# Machine-learning estimates for known or invented materials

ML-r²SCAN+rVV10 run on orthorhombic Y4C5(100) on orthorhombic SiS2(100) (remark: this method failed a lab check) finished: work of interfacial separation = 0.78 J m-2
ML-r²SCAN+rVV10 run on Os(0001) in contact with Nb2C(01−11) (anti-CdI2 type) (remark: this method failed a lab check) finished: work of separation (WoS) = 4.80 J m-2
ML-r2SCAN run on CaHf16Sc8Sn7 in P21 finished: ρ(300 K) = 150 μΩ·cm
ML-HSE06 run on BaGe2SF8 in P2/m finished: predicted band gap = 4.92 eV
ML-r2SCAN run on Hf3InB5 (20-21) surface in P-6m2 finished: E_surf = 2.25 J m-2
ML-r2SCAN run on a-SiO2/a-HfO2 heterostructure with a ternary oxide interlayer of 75 cation% Ta and 25 cation% Tm (remark: a learned potential made the glass; this method failed a lab check; the HfO2 is largely crystalline) finished: threshold-voltage change (ΔVTH) = -0.092 V
ML-r2SCAN run on Y3MgAlS7 in P63, (11-20) surface, from the bulk band edges finished: VBM depth below vacuum = 4.84 eV
ML-r2SCAN run on NaZnPO4 (0 1 0) surface in P21/c, from the bulk band edges finished: VBM depth below vacuum = 7.06 eV
ML-r2SCAN run on VPd2Zn in I4/mmm finished: bulk modulus B = 164 GPa
ML-r2SCAN run on a-Al2O3 with a CdLu overlayer, with 4.5 O/nm² at the interface (remark: a learned potential made the glass) finished: unrelaxed work of separation = 3.49 J m-2
ML-r2SCAN run on a-SiO2/a-HfO2 heterostructure with a ternary oxide interlayer of 50 cation% Gd and 50 cation% Mo (remark: a learned potential made the glass; this method failed a lab check; the HfO2 is largely crystalline) finished: threshold-voltage change (ΔVTH) = -0.275 V
ML-r²SCAN+rVV10 with HSE06 band edges run on cubic KMgF3(100) on a tetragonal CuGaS2(101) substrate, coincidence cell 2 finished: valence band offset (KMgF3 relative to CuGaS2) = -4.14 eV